Sr2Al6O11 (Pnnm) was studied in ML-r2SCAN, where its electron effective mass equals 0.45 m_0.

Li2NbSbO6 (R3) was studied in ML-r2SCAN, where its electron effective mass equals 1.03 m_0.

AuSc3O6 (P-1) was studied in ML-r²SCAN+rVV10, where its electron effective mass equals 2.04 m_0.

Within ML-r2SCAN, KBePO4 (Pna21) is found to have an electron effective mass of 0.55 m_0.

Ba2AgNbO6 (Fm-3m) was studied in ML-r2SCAN, where its electron effective mass equals 1.23 m_0.

Within ML-r2SCAN, ZnFe2GeN4 (I-42m) is found to have an electron effective mass of 2.00 m_0.

Mg3NiO4 (P4/mmm) was studied in ML-r²SCAN+U, where its electron effective mass equals 3.9 m_0.

SrTaH7 (P2/m) was studied in ML-r2SCAN, where its electron effective mass equals 0.72 m_0.

Within ML-r2SCAN, Mg2NbBO6 (Pnma) is found to have an electron effective mass of 5.1 m_0.

Si9Ge3H18BrNO3 (C2/c) was studied in ML-r²SCAN+rVV10, where its electron effective mass equals 1.66 m_0.

Within ML-r²SCAN+rVV10, BaAl2Se4 (Pbca) is found to have an electron effective mass of 0.65 m_0.

Within ML-r²SCAN+rVV10, without spin-orbit coupling, over all directions, CrGe2As3S8 (P1) is found to have an electron effective mass of 1.56 m_0.

lithium orthotantalate (C2/c) was studied in ML-r2SCAN, where its electron effective mass equals 2.40 m_0.

CuNi(VO4)2 (P-3) was studied in ML-r²SCAN+U, where its electron effective mass equals 5.9 m_0.

Within ML-r²SCAN+rVV10, K16NpU7Pa8S48 (P-1) is found to have an electron effective mass of 14.7 m_0.

UCl3·7H2O (P-1) was studied in ML-r²SCAN+rVV10, where its electron effective mass equals 0.82 m_0.

Cs4Sc4Cr2Cd3Se16 (P-1) was studied in ML-r²SCAN+rVV10, where its electron effective mass equals 2.9 m_0.

K4BaSr3Gd2F18 (Pm-3m) was studied in ML-r2SCAN, where its electron effective mass equals 7.0 m_0.

Within ML-r²SCAN+rVV10, Rb3HTe (Pm-3m) is found to have an electron effective mass of 0.48 m_0.

Ba2CrO5 (C2/m) was studied in ML-r2SCAN, where its electron effective mass equals 10.7 m_0.

TiPoO4 (Pc) was studied in ML-r2SCAN, where its electron effective mass equals 1.66 m_0.

Within ML-r2SCAN, BaCaCr4Se8 (P2_1/c) is found to have an electron effective mass of 1.62 m_0.

cesium tetrachloromercurate (Cmmm) was studied in ML-r²SCAN+rVV10, where its electron effective mass equals 0.63 m_0.

GeRuTe (P2_1/c) was studied in ML-r2SCAN, where its electron effective mass equals 0.77 m_0.

Sn9Te25 (Pc) was studied in ML-r²SCAN+U, where its electron effective mass equals 0.58 m_0.

Within ML-r²SCAN+rVV10, Cs9Nb4Tl3S16 (Pnnm) is found to have an electron effective mass of 4.0 m_0.

Within ML-r²SCAN+rVV10, RbK2AgBr4 (Cmcm) is found to have an electron effective mass of 0.43 m_0.

Cd5Ca5O14 (C2) was studied in ML-r²SCAN+U, where its electron effective mass equals 1.12 m_0.

Within ML-r²SCAN+rVV10, CoHSO3·2H2O (P21/c) is found to have an electron effective mass of 39 m_0.

Rb3AsO4 (I-43m) was studied in ML-r²SCAN+rVV10, where its electron effective mass equals 0.47 m_0.

Within ML-r2SCAN, Cs2B2Se5 (C2/c) is found to have an electron effective mass of 1.66 m_0.

Within ML-r²SCAN+rVV10, Sc3Si4BiTe12 (R3c) is found to have an electron effective mass of 1.14 m_0.